crystal & method & remark & interfacial work of separation [J m-2] \\
\hline
Bi(0001) on Pt-ended PtCoO2(0001) (delafossite structure) & ML-r²SCAN+rVV10 & this method failed a lab check & 2.80 \\
Ca(111) on ZrN(110) (rock salt structure) & ML-r²SCAN+rVV10 & this method failed a lab check & 2.55 \\
TiAl(101) on LiTaO3(11−20) (lithium niobate structure) & ML-r²SCAN+rVV10 & this method failed a lab check & 2.10 \\
Sr(001)–C-ended tungsten carbide-type MoC(0001) interface & ML-r²SCAN+rVV10 & this method failed a lab check & 3.11 \\
Sb(0001)–ZrO2(210) (polar orthorhombic hafnia type) interface & ML-r²SCAN+rVV10 & this method failed a lab check & 0.47 \\
Pt(001)–TiAl-ended antiperovskite-type Ti3AlC(001) interface & ML-r²SCAN+rVV10 & this method failed a lab check & 5.29 \\
Ni(001) on Ta2C(01−11) (anti-CdI2 structure) & ML-r²SCAN+rVV10 & this method failed a lab check & 4.52 \\
V(110)–In2O3(0001) (corundum type) interface & ML-r²SCAN+rVV10 & this method failed a lab check & 3.09 \\
Ir(111)–CrB-type TaB(111) interface & ML-r²SCAN+rVV10 & this method failed a lab check & 5.37 \\
Co(0001) on Y2Si2O7(111) (thortveitite structure) & ML-r²SCAN+rVV10 & this method failed a lab check & 1.06 \\
NiAl(110) on Al-ended AlB2(0001) (aluminium diboride structure) & ML-r²SCAN+rVV10 & this method failed a lab check & 2.73 \\
K(110) on Al2O3(0001) (corundum structure) & ML-r²SCAN+rVV10 & this method failed a lab check & 0.93 \\
Ni(001)–rhenium diboride-type ReB2(10−10) interface & ML-r²SCAN+rVV10 & this method failed a lab check & 5.11 \\
Ni(111)–rock salt-type KBr(110) interface & ML-r²SCAN+rVV10 & this method failed a lab check & 0.56 \\
Y(0001)–scheelite-type HfGeO4(001) interface & ML-r²SCAN+rVV10 & this method failed a lab check & 3.18 \\
Cu3Au(111) on LaScO3(001) (orthorhombic perovskite structure) & ML-r²SCAN+rVV10 & this method failed a lab check & 1.13 \\
Co(0001) on TiO2(101) (anatase structure) & ML-r²SCAN+rVV10 & this method failed a lab check & 1.11 \\
Ni(001)–rutile-type IrO2(101) interface & ML-r²SCAN+rVV10 & this method failed a lab check & 3.37 \\
Rh(111) on ZrO2(210) (polar orthorhombic hafnia structure) & ML-r²SCAN+rVV10 & this method failed a lab check & 1.53 \\
Mo(110)–valentinite-type Sb2O3(100) interface & ML-r²SCAN+rVV10 & this method failed a lab check & 1.00 \\
Rh(111)–Ti-ended Mn5Si3-type Ti5Si3(10−11) interface & ML-r²SCAN+rVV10 & this method failed a lab check & 5.20 \\
Re(0001)–pseudobrookite-type Ta3N5(110) interface & ML-r²SCAN+rVV10 & this method failed a lab check & 2.32 \\
Rh(111)–rutile-type MgF2(100) interface & ML-r²SCAN+rVV10 & this method failed a lab check & 0.42 \\
Co(0001)–scheelite-type CaWO4(001) interface & ML-r²SCAN+rVV10 & this method failed a lab check & 0.76 \\